Neural-network predictions (not simulated directly)

[ML-GW (G0W0 from r2SCAN)] Ti3GeO8 (I-42m): predicted band-gap energy (incl. SOC) = 4.35 eV
[ML-GW (G0W0 from r2SCAN)] ThTi3V2O13 (thorium titanium vanadium oxide) (P1): predicted band-gap energy (incl. SOC) = 4.19 eV
[ML-r²SCAN] Ca-Pd-Pt compound Ca4Pd2Pt (R-3m): predicted band-gap energy (incl. SOC) = 0.01 eV
[ML-r²SCAN] Sc-Ni-La compound Sc2Ni2La (Immm): predicted band-gap energy (incl. SOC) = 0.00 eV
[ML-r²SCAN] Sc-Ag-Sn compound Sc3Ag2Sn4 (P222): predicted band-gap energy (incl. SOC) = 0.00 eV
[ML-r²SCAN] Ti3Ir2PtGaAl2 (Amm2): predicted band-gap energy (incl. SOC) = 0.00 eV
[ML-r2SCAN+rVV10] In4AgTe3 (indium silver telluride) (Cmmm): predicted band-gap energy (incl. SOC) = 0.00 eV
[ML-HSE06] KTa(AsO4)2 (P-3): predicted band-gap energy (incl. SOC) = 5.05 eV
[ML-r²SCAN] NiPdSn2 (Pmc21): predicted band-gap energy (incl. SOC) = 0.00 eV
[ML-HSE06] Pt3TeI7 (P3m1): predicted band-gap energy (incl. SOC) = 0.44 eV
[ML-r²SCAN] Nb-Au-Al compound Nb2Au4Al3 (Cmce): predicted band-gap energy (incl. SOC) = 0.00 eV
[ML-r²SCAN] Sc-Ga-Sn compound Sc4Ga4Sn (I4/mmm): predicted band-gap energy (incl. SOC) = 0.00 eV